Estimated by a model fitted to DFT

When AgAlSe2 (101) grown on LaOF (100) is calculated with ML-r2SCAN+rVV10, the work of separation is 1.01 J/m².

When Ir (110) grown on Ni3N (10-11) is calculated with ML-r2SCAN+rVV10, the work of separation is 4.97 J/m².

We ran ML-r2SCAN+rVV10 on Cmcm BaCu4S3(010) on Fm-3m LiBr(100) and found that its work of separation is 0.38 J/m².

We ran ML-r2SCAN+rVV10 on WN (10-10) grown on cubic ZrO2 (110) (remark: this method failed a lab check: work of separation) and found that its work of separation is 0.84 J/m².

We ran ML-r2SCAN+rVV10 on Pm-3m PrB6(111) on Fd-3m YNi2(111) and found that its work of separation is 2.67 J/m².

We ran ML-r2SCAN+rVV10 on P6/mmm SrPd5(11-21) on Cmc21 Si2N2O(110) (remark: this method failed a lab check: work of separation) and found that its work of separation is 2.3 J/m².

When Ca (100) grown on rhombohedral LaAlO3 (01-12) is calculated with ML-r2SCAN+rVV10 (remark: this method failed a lab check: work of separation), the work of separation is 1.17 J/m².

We ran ML-r2SCAN+rVV10 on SrTl (111) grown on SrPd2 (111) and found that its work of separation is 1.91 J/m².

We ran ML-r2SCAN+rVV10 on Pd2Si (10-10) grown on Tc (10-11) and found that its work of separation is 4.37 J/m².

We ran ML-r2SCAN+rVV10 on Ni3Se2 (01-12) grown on Ti3Se4 (10-10) and found that its work of separation is 1.33 J/m².

When LaRh2 (100) grown on Si (100) is calculated with ML-r2SCAN+rVV10 (remark: this method failed a lab check: work of separation), the work of separation is 3.91 J/m².

When NbIr3 (100) grown on Pd20Te7 (11-20) is calculated with ML-r2SCAN+rVV10, the work of separation is 4.09 J/m².